Ba8MgAg2 (R3m) by ML-r2SCAN → predicted band gap 0.00 eV
Pu₄Zr₉O₃ (P6₃/mmc) by ML-r2SCAN → predicted band gap 0.00 eV
KVCl4 (I-4) by ML-r2SCAN+U+rVV10 → predicted band gap 1.56 eV
Cu₃MgLa₄ (I4/mmm) by ML-r2SCAN → predicted band gap 0.00 eV